Values estimated by a neural network (not first-principles results):

When Mg5Ga6Cu4Se16 (space group No. 148) (at 300 K) is calculated with ML-r2SCAN+rVV10, the lattice thermal conductivity at a grain size of 100 nm is 1.46 W m-1 K-1.
When WMo2Se2O4 (space group R3m) is calculated with ML-HSE06+D3, the estimated energy gap including spin-orbit interaction is 1.23 eV.
When Al3RhO6 (space group R3) is calculated with ML-r2SCAN+rVV10, the mean atomic volume is 8.87 Å^3/atom.
When TiGaGe (space group No. 139) is calculated with ML-r2SCAN, the spectral width of the hyperbolic regime is 0.000 eV.
We ran ML-r2SCAN on CoZn4S5 (space group No. 146) and found that its maximum longitudinal piezoelectric modulus e is 0.09 C/m².
We ran ML-r2SCAN on CaHf6Zr3Pd6Rh8 (space group No. 139) and found that its elastic modulus (E) is 127 GPa.
When O2Pt2In (space group No. 71) is calculated with ML-r2SCAN, the minimum plasma energy ħω_p is 1.24 eV.
We ran ML-r2SCAN with HSE06 band edges on 3C-SiC(001) with a NiZn overlayer (remark: this method failed a lab check) and found that its Schottky barrier height for holes is 1.59 eV.
When a bcc Na(110)/rhombohedral RbErO2(10-14) stack is calculated with ML-r2SCAN+rVV10 with HSE06 band edges (remark: this method failed a lab check; 4f levels left out), the Schottky barrier height for holes is 3.67 eV.
When TiSi2(001) (C49 structure) covered by CuPd(110) is calculated with ML-r2SCAN+rVV10 (remark: this method failed a lab check), the work of adhesion (capped at twice the metal surface energy) is 3.62 J m⁻².
We ran ML-r2SCAN on Hf3Sc6Cd3N5 (space group No. 1) and found that its transverse sound velocity is 3.29 km s⁻¹.
We ran ML-r2SCAN+U shifted to the HSE06 gap on BaCoO2 (space group P3121) and found that its n(0) is 1.97.